Estimates from a network trained on simulations (not first-principles results):

| crystal | symmetry | theory | mean atomic volume [Å³/atom] |
|---|---|---|---|
| Sn3HTe2Br | #17 | ML-r²SCAN+rVV10 | 30.2 |